* SrMg2Al8O8 (P2/m), (001) surface: ML-r2SCAN surface energy γ 0.8 J m⁻²
* LaPO4 (P21/c): ML-r2SCAN isotropic average of the lattice thermal conductivity tensor at 300 K without isotopic disorder (phonon Boltzmann equation, r2SCAN meta-GGA) 3 W m-1 K-1
* Sr2LuF7 (P21/c), (130) surface: ML-r2SCAN surface energy γ 0.6 J m⁻²
* PbCd₇Be₈O₁₆ (I4̄, No. 82): ML-r2SCAN+U bulk modulus B0 154 GPa
* La impurity in Pd at T = 700 K: ML-r2SCAN grain boundary segregation free energy -0.9 eV
* Ce₂MgMnP₂O₁₀(010) surface (P1̄, No. 2), from the bulk band edges: ML-HSE06 ionization potential (IP) 6.0 eV
* ordered GeTe₀.₅Se₁.₅ (Cmm2, No. 35): ML-r2SCAN+rVV10 enthalpy of formation -0.2 eV per atom
* V3Rh4Ge (I4/mmm): ML-r2SCAN estimated band gap 0.0 eV